Surrogate-model predictions

{"compound": "Im-3m K(100) on Cmcm ScGe2(010)", "method": "ML-estimated r²SCAN+rVV10", "separation work [J/m2]": 1.2}
{"compound": "Pm-3m NbRh3(110) on I-42d CaGeN2(110)", "method": "ML-estimated r²SCAN+rVV10", "remark": "this method failed a lab check: work of separation", "separation work [J/m2]": 3}
{"compound": "I4/m Zr5Te4(110) on R-3m RbNdS2(10-14)", "method": "ML-estimated r²SCAN+rVV10", "remark": "this method failed a lab check: work of separation", "separation work [J/m2]": 0.5}
{"compound": "Pnma LaCrO3(100) on P21/m ZrSe3(001)", "method": "ML-estimated r²SCAN+rVV10", "separation work [J/m2]": 0.4}
{"compound": "Fm-3m Cu(110) on R-3m RbLaO2(10-14)", "method": "ML-estimated r²SCAN+rVV10", "remark": "this method failed a lab check: work of separation", "separation work [J/m2]": 1.2}
{"compound": "P63/mmc Cd(10-10) on Pnma PdGe(111)", "method": "ML-estimated r²SCAN+rVV10", "separation work [J/m2]": 2}
{"compound": "Pm-3m HfRu(110) on P42/mnm FeF2(001)", "method": "ML-estimated r²SCAN+rVV10", "remark": "this method failed a lab check: work of separation", "separation work [J/m2]": 2.6}
{"compound": "P-3m1 SrZn2P2(0001) on Pnma SrY2O4(001)", "method": "ML-estimated r²SCAN+rVV10", "separation work [J/m2]": 1}
{"compound": "I4/mmm In(110) on P21/c ZrO2(110)", "method": "ML-estimated r²SCAN+rVV10", "remark": "this method failed a lab check: work of separation", "separation work [J/m2]": 0.7}
{"compound": "Pm-3m HoMg(100) on P-4m2 InGaP2(001) [zincblende (100)]", "method": "ML-estimated r²SCAN+rVV10", "remark": "this method failed a lab check: work of separation", "separation work [J/m2]": 2.9}
{"compound": "C2/m CuAl(10-1) on Pnma Sr2Si(010)", "method": "ML-estimated r²SCAN+rVV10", "remark": "this method failed a lab check: work of separation", "separation work [J/m2]": 2.2}
{"compound": "Im-3m Cs(110) on Pmn21 Cu2CdSiSe4(010)", "method": "ML-estimated r²SCAN+rVV10", "remark": "this method failed a lab check: work of separation", "separation work [J/m2]": 0.6}